1. BaO8SiV2 (C2/m): ML-DFT (r2SCAN) CBM effective mass 3.5 mₑ
2. MgMn2P2 (P-3m1): ML-r2SCAN, quasi-harmonic to first order direction-averaged linear expansion coefficient αL(300 K) computed with the r2SCAN functional 14.1 ppm/°C
3. crystalline YZrN2 deposited on a-ZrO2: ML-DFT (r2SCAN) (remark: a learned potential made the glass) unrelaxed W_sep 2.64 J m-2
4. C54-structured TiSi2 (010)/Cu (001) interface: ML-r2SCAN+rVV10 (remark: this method failed a lab check) work of interfacial separation per unit area 3.13 J m-2
5. C5H8Y4O4 (Cc): ML-r2SCAN+rVV10 hole eff. mass 4.4 mₑ
6. Si16P84 glass (at.%, density 3.028 g/cm³): ML-r2SCAN+rVV10 (remark: a learned potential made the glass) ΔEf 0.24 eV/atom
7. Ge2MoO6Sn (Cm): ML-hybrid DFT (HSE06) predicted band gap Eg 2.46 eV
8. Ge34Sb23Te43 glass (at.%): ML-r2SCAN+D3 (remark: a learned potential made the glass) formation energy E_f 0.04 eV/atom
9. GaIr3S6 (I41/amd), temperature: 300: ML-r2SCAN+rVV10 mean κ_lat at 300 K with no phonon–isotope scattering (r2SCAN phonon BTE) 25.5 W/mK
10. PdSn on top of 6H-SiC (0001): ML-r2SCAN with HSE06 band edges (remark: this method failed a lab check) electron barrier height 1.29 eV
11. Pnma GdAlO3(100) on Fm-3m Li2Se(110), fit 2: ML-r2SCAN+rVV10 with HSE06 band edges (remark: 4f levels left out) valence band offset Ev(GdAlO3) − Ev(Li2Se) -2.38 eV
12. BiCTe2 (P-3m1): ML-r2SCAN+rVV10 formation enthalpy 0.08 eV/atom